These calculated values have been blurred a little, so none is exact

Q: What does approximate HSE give for the Mg–Ga complex (Mg_Si–Ga_Si) in alpha-quartz O₂Si?
A: The (1-/2-) level's depth below the conduction band minimum is 3.81 eV.

Task: estimate the approximate HSE result for a vacancy of N next to interstitial H in beta-Si3N4 (P63/m) (remark: the host may rearrange around v_N–H_i(0)).
Answer: (0/2-) level's depth below the conduction band minimum 2.45 eV

Task: estimate the approximate HSE result for C on Al's site next to C on O's site in α-Al2O3 (R-3c) (remark: the host may rearrange around C_Al–C_O(+4); a level of C_Al–C_O may be missing).
Answer: (4+/3+) level's depth below the conduction band minimum 6.68 eV

Q: What does approximate HSE give for the Li–Be complex (Li_Ga–Be_Ga) in β-Ga₂O₃ (#12)?
A: The (0/1-) level's depth below the conduction band minimum is 3.35 eV.

Q: What does approximate HSE give for the vacancy–N complex (V_O–N_O) in cubic O₃Y₂?
A: The (0/1-) level's depth below the conduction band minimum is 1.25 eV.

Task: estimate the approximate HSE result for Y on Zr's site next to a vacancy of O in HfZrO4 (Pc) (an ordered alloy).
Answer: (2+/1+) level's depth below the conduction band minimum 5.05 eV

Q: What does approximate HSE give for the vacancy–Cl complex (V_C–Cl_C) in 4H-CSi (remark: Cl_C–v_C(+5) may not be converged; Cl_C–v_C(+4) may not be converged)?
A: The (5+/4+) level's depth below the conduction band minimum is 2.88 eV.

Q: What does approximate HSE give for the Si–Al complex (Si_C–Al_C) in diamond (C)?
A: The (1-/3-) level's depth below the conduction band minimum is 0.03 eV.

Task: estimate the approximate HSE result for Ta on Hf's site next to interstitial H in HfO2 (Pca21).
Answer: (2+/0) level's depth below the conduction band minimum 2.62 eV

Q: What does approximate HSE give for Zr-site Mg in baddeleyite (O₂Zr) (remark: the host may rearrange around Mg_Zr(+2); the host may rearrange around Mg_Zr(+1))?
A: The (2+/1+) level's depth below the conduction band minimum is 4.92 eV.

Task: estimate the approximate HSE result for the H–Zn complex (Hᵢ–Zn_Si) in diamond cubic Si.
Answer: (0/1-) level's depth below the conduction band minimum 0.2 eV

Task: estimate the approximate HSE result for the vacancy–S complex (V_N–S_N) in w-AlN.
Answer: (0/1-) level's depth below the conduction band minimum 0.74 eV

Q: What does approximate HSE give for the vacancy–P complex (V_Ge–P_Ge) in diamond-cubic Ge?
A: The (2-/3-) level's depth below the conduction band minimum is -0.09 eV.